Machine-learning estimates, not calculations

| compound | theory | remark | work of separation [J/m²] |
|---|---|---|---|
| cubic Co₂MnSi(110)/fcc Cu(100) junction | ML-predicted r²SCAN+rVV10 | - | 3.41 |
| orthorhombic IrSi(101)/cubic NaF(100) junction | ML-predicted r²SCAN+rVV10 | this method failed a lab check: work of separation | 0.52 |
| CrB-type TaB(111)/cubic LiCl(100) junction | ML-predicted r²SCAN+rVV10 | this method failed a lab check: work of separation | 0.66 |
| cubic Nb₃Pt(110)/monoclinic CuAl(001) junction | ML-predicted r²SCAN+rVV10 | - | 3.83 |
| trigonal Ni₂In₃(011̄1)/tetragonal YSi₂(103) junction | ML-predicted r²SCAN+rVV10 | - | 1.71 |
| C40 TaGe₂(101̄1)/CsCl-type PrHg(111) junction | ML-predicted r²SCAN+rVV10 | - | 2.53 |
| hexagonal WS₂(0001)/monoclinic BaBiO₃(001) junction | ML-predicted r²SCAN+rVV10 | - | 0.29 |
| rhombohedral PtTe(0001)/hexagonal Tm(0001) junction | ML-predicted r²SCAN+rVV10 | - | 2.5 |
| Pm-3m TiRu(100) on R-3m RbTbSe2(0001) | ML-predicted r²SCAN+rVV10 | this method failed a lab check: work of separation | 0.6 |
| fcc Pd(110)/bcc Nb(110) junction | ML-predicted r²SCAN+rVV10 | - | 5.09 |
| bcc K(111)/zircon-type CaCrO₄(100) junction | ML-predicted r²SCAN+rVV10 | this method failed a lab check: work of separation | 1.03 |
| orthorhombic BaTiO₃(100)/spinel Co₃O₄(100) junction | ML-predicted r²SCAN+rVV10 | - | 2.38 |